Machine-learning estimates, not calculations

bixbyite Y2O3, F_O-Ga_Y pair / estimated HSE06 (remark: shallow levels aren't counted) / +1/-1 level relative to the VBM 4.69 eV
tetragonal SrTiO3, Fe_Ti substitution next to S in place of one O atom / ML-predicted HSE06 (remark: shallow levels aren't counted) / position of the -1/-2 level above the VBM 3.03 eV